ML estimates:

Compound; Space group; Functional; Remark; Result
C₂O₆RhTl; No. 148; ML-HSE06; -; estimated band gap 3.52 eV
ScAs/Si(111) stack; -; ML-r2SCAN with HSE06 band edges; this method failed a lab check; electron barrier 0.30 eV